Surrogate-model predictions

estimated r2SCAN+rVV10 predicts that Cu3Au(111) on TiC(110) (rock salt structure) (remark: this method has passed no lab check, and failed one on pairs that react) has an interface separation energy of 3.6 J m⁻².

estimated r2SCAN+rVV10 predicts that RhSi(001) covered by CuPd(110) (remark: this method has passed no lab check, and failed one on pairs that react) has an interface separation energy of 3.2 J m⁻².